Approximate values: calculated results with some random noise added.

With the approximate r²SCAN functional, the E_form(vacancy) for the Co–vacancy pair moving on the Rh sublattice in Rh (Fm-3m, fcc) works out to about 2.20 eV.
For the change in band lineup (In0.5Al0.5As minus In0.5Ga0.5As) of N in place of As at the interface of In0.5Al0.5As on In0.5Ga0.5As(001) (0.72×10¹⁴ per cm²), approximate r²SCAN yields about 0.01 eV.
We report the approximate r²SCAN (3+/1+) transition level above the valence band for an O vacancy paired with a H interstitial defect in cubic Sc2O3 (Ia-3) (remark: the atom fills the vacancy) as 0.85 eV.
Density functional theory with approximate HSE puts the interface segregation energy with respect to a bulk-like site in Al0.25Ga0.75N for the Al0.25Ga0.75N/GaN(0001) heterostructure with an interfacial N atom replaced by S (2.85×10¹⁴ per cm²) at about -0.09 eV.
Our approximate r²SCAN estimate of the lowest calculated energy vs. the NN pair (charge 0, separation 4.81 Å) for Hf-site Al paired with O-site F in ordered Hf0.5Zr0.5O2 (Pc, an ordered alloy) is 0.56 eV.
Next is Tc in Ni at 650 K, where approximate r²SCAN puts the GB segregation free energy at -0.21 eV.
The pair binding energy (isolated defects minus complex) for Fermi energy at the conduction band edge for Si-site Al paired with a Si vacancy in 3C-SiC (F-43m) (remark: Al_Si–v_Si can rearrange into a lower defect; v_Si can rearrange into a lower defect), according to approximate HSE, is about -0.11 eV.
The table lists the approximate r2SCAN with HSE06 band edges p-type Schottky barrier for Sm on 3C-SiC(110) (remark: this method failed its lab check; 4f levels left out) as 1.1 eV.
For O-site N paired with a Ga vacancy in beta-Ga2O3 (remark: N_O–v_Ga(+1) can rearrange into a lower defect; N_O–v_Ga can rearrange into a lower defect), the (3+/1+) transition level below the conduction band at the approximate HSE level of theory is 2.5 eV.
[approximate r²SCAN] The interface segregation energy with respect to a bulk-like site in Al0.5Ga0.5As for P in place of As at the interface of Al0.5Ga0.5As on GaAs(001) (0.78×10¹⁴ per cm²) is 0.0 eV.
Using approximate r2SCAN+rVV10 with HSE06 band edges, we find that the electron barrier from Ga2AsP into Sb2Se3 for the orthorhombic Sb2Se3(100)/tetragonal Ga2AsP(100) [zincblende (110)] heterojunction is -1.21 eV.
We consider O in place of As at the interface of In0.5Al0.5As on In0.5Ga0.5As(001) (1.44×10¹⁴ per cm²), for which the approximate HSE interface segregation energy with respect to a bulk-like site in In0.5Ga0.5As is about -0.97 eV.
According to approximate HSE, the pair binding energy (isolated defects minus complex) for neutral pair from neutral constituents for B-site Be paired with B-site Be in cubic BN (remark: a level of Be_B–Be_B(0) may be missing) equals 0.70 eV.
